Approximate values from a learned model for possibly hypothetical materials (not calculations)

Q: What does ML-r²SCAN+rVV10 give for monolayer BiOBr on 1T-TaS2?
A: The unrelaxed separation energy per unit area is 0.24 J m-2.